Estimated by a model fitted to DFT

Within ML-predicted r²SCAN+rVV10, cubic Au(100)/cubic GaP(110) (remark: this method failed a lab check: work of separation) is found to have a work of separation of 1.5 J/m².
Within ML-predicted r²SCAN+rVV10, tetragonal Zr3Te(101)/tetragonal GeO2(110) (remark: this method failed a lab check: work of separation) is found to have a work of separation of 2.2 J/m².
Within ML-predicted r²SCAN+rVV10, Al(001) on V-ended SrVO3(001) (cubic perovskite structure) (remark: this method has passed no lab check, and failed one on pairs that react) is found to have a work of separation of 1.6 J/m².
Within ML-predicted r²SCAN+rVV10, tetragonal NbRu(110)/orthorhombic Ga(111) is found to have a work of separation of 3.3 J/m².